Estimated by a model fitted to DFT

We ran ML-estimated r2SCAN+rVV10 on orthorhombic Sb2S3(100) grown on tetragonal CdSnP2(100) and found that its interface separation energy is 0.5 J/m2.
We ran ML-estimated r2SCAN+rVV10 on Re(0001) deposited on TiB(210) (remark: this method has passed no lab check, and failed one on pairs that react) and found that its work of interfacial separation per unit area is 5.64 J/m2.